YGa2 on H-terminated diamond(111) was studied in ML-r²SCAN with HSE06 band edges (remark: this method failed a lab check), where its electron Schottky barrier equals 4.05 eV. Within ML-r²SCAN with HSE06 band edges, the interface between YPd3 and SiGe(110) (remark: this method failed a lab check) is found to have an electron Schottky barrier of 0.73 eV. Within ML-r²SCAN with HSE06 band edges, the interface between FeSn and 6H-SiC(0001) (remark: this method failed a lab check) is found to have an electron Schottky barrier of 0.83 eV. the interface between Rh2Sn and CdS(0001) was studied in ML-r²SCAN with HSE06 band edges (remark: this method failed a lab check), where its electron Schottky barrier equals 0.28 eV. the interface between YSn3 and AlGaN2(10-10) was studied in ML-r²SCAN with HSE06 band edges (remark: this method failed a lab check), where its electron Schottky barrier equals 1.71 eV. Within ML-r²SCAN with HSE06 band edges, the interface between Ti3Au and α-Ga2O3(11-20) (remark: this method failed a lab check) is found to have an electron Schottky barrier of 0.23 eV. the interface between Nb5Si3 and 6H-SiC(000-1) was studied in ML-r²SCAN with HSE06 band edges (remark: this method failed a lab check), where its electron Schottky barrier equals 1.21 eV. Within ML-r²SCAN with HSE06 band edges, the interface between YC2 and InGaP2(001) (remark: this method failed a lab check) is found to have an electron Schottky barrier of 0.62 eV. Within ML-r²SCAN with HSE06 band edges, PtSn4 on AlGaN2(10-10) (remark: this method failed a lab check) is found to have an electron Schottky barrier of 1.94 eV. Within ML-r²SCAN with HSE06 band edges, CaMg2 on AlAs(001) (remark: this method failed a lab check) is found to have an electron Schottky barrier of 0.43 eV. the interface between MoAl5 and AlN(0001) was studied in ML-r²SCAN with HSE06 band edges (remark: this method failed a lab check), where its electron Schottky barrier equals 2.57 eV. Within ML-r²SCAN with HSE06 band edges, the interface between IrGe and GaAs(110) (remark: this method failed a lab check) is found to have an electron Schottky barrier of 0.72 eV. the interface between Nb2AlC and Si(111), with segregated C was studied in ML-r²SCAN with HSE06 band edges (remark: this method failed a lab check), where its electron Schottky barrier equals 0.39 eV. the interface between CoGa3 and SiGe(110) was studied in ML-r²SCAN with HSE06 band edges (remark: this method failed a lab check), where its electron Schottky barrier equals 0.72 eV. the interface between PdCu3 and c-BN(001) was studied in ML-r²SCAN with HSE06 band edges (remark: this method failed a lab check), where its electron Schottky barrier equals 3.55 eV. Within ML-r²SCAN with HSE06 band edges, LaNi3 on Si(001) (remark: this method failed a lab check) is found to have an electron Schottky barrier of 0.30 eV. Within ML-r²SCAN with HSE06 band edges, the interface between V3Ir and Cd2SeTe(110) (remark: this method failed a lab check) is found to have an electron Schottky barrier of -0.29 eV. Within ML-r²SCAN with HSE06 band edges, the interface between TiTe and diamond(100) (remark: this method failed a lab check) is found to have an electron Schottky barrier of 3.81 eV. Within ML-r²SCAN with HSE06 band edges, Ru2B3 on O-terminated diamond(001) (remark: this method failed a lab check) is found to have an electron Schottky barrier of 3.25 eV. Within ML-r²SCAN with HSE06 band edges, the interface between Ni3Sb and O-terminated diamond(111) (remark: this method failed a lab check) is found to have an electron Schottky barrier of 3.88 eV. Within ML-r²SCAN with HSE06 band edges, the interface between CoAl and Ge(110) (remark: this method failed a lab check) is found to have an electron Schottky barrier of 0.49 eV. Within ML-r²SCAN with HSE06 band edges, the interface between Pt2Te3 and 3C-SiC(110) (remark: this method failed a lab check) is found to have an electron Schottky barrier of 0.60 eV. the interface between NbSn2 and AlGaN2(000-1) was studied in ML-r²SCAN with HSE06 band edges (remark: this method failed a lab check), where its electron Schottky barrier equals 2.45 eV. Within ML-r²SCAN with HSE06 band edges, TaPt2 on H-terminated diamond(001) (remark: this method failed a lab check) is found to have an electron Schottky barrier of 4.89 eV.